Surrogate-model predictions

I4/mcm Ba3TiS5(001) on P4/nmm SnO(001) / ML-predicted r2SCAN+rVV10 / work of separation per unit area: 0.48 J/m2
tetragonal MnAl (001) grown on rock-salt NaH (100) / ML-predicted r2SCAN+rVV10 (remark: this method failed a lab check: work of separation) / work of separation per unit area: 0.93 J/m2
orthorhombic Mo2C (010) grown on cubic ScSe (100) / ML-predicted r2SCAN+rVV10 / work of separation per unit area: 2.31 J/m2
MoO2 (100) (tugarinovite structure)/Re (0001) interface / ML-predicted r2SCAN+rVV10 (remark: this method has passed no lab check, and failed one on pairs that react) / interface separation energy: 2.13 J/m2
orthorhombic CrB (111) grown on hexagonal WC (10-10) / ML-predicted r2SCAN+rVV10 / work of separation per unit area: 4.54 J/m2
Pt(001) on Li3PO4(110) (lithiophosphate structure) / ML-predicted r2SCAN+rVV10 (remark: this method failed a lab check: a work of adhesion's change between two substrates) / interface separation energy: 0.65 J/m2
orthorhombic Pd7Se4 (010) grown on monoclinic Ag2ZnSiO4 (010) / ML-predicted r2SCAN+rVV10 (remark: this method failed a lab check: work of separation) / work of separation per unit area: 1.44 J/m2
rhombohedral KDyS2 (0001) grown on trigonal La2O3 (01-11) / ML-predicted r2SCAN+rVV10 / work of separation per unit area: 0.37 J/m2
Fm-3m RaF2(111) on R-3m YOF(0001) / ML-predicted r2SCAN+rVV10 / work of separation per unit area: 1.03 J/m2
hexagonal CaAgP (10-10) grown on cubic GeTe (111) / ML-predicted r2SCAN+rVV10 / work of separation per unit area: 1.39 J/m2
Fd-3m SrPd2(111) on Pm-3m VTc(111) / ML-predicted r2SCAN+rVV10 / work of separation per unit area: 2.5 J/m2
L12 NbRh3 (110) grown on orthorhombic AlGaN2 (100) [wurtzite (11-20)] / ML-predicted r2SCAN+rVV10 (remark: this method failed a lab check: work of separation) / work of separation per unit area: 2.81 J/m2